- chromium trioxide (space group P6₃/m): ML-GW (G0W0@r2SCAN) estimated E_gap 4.62 eV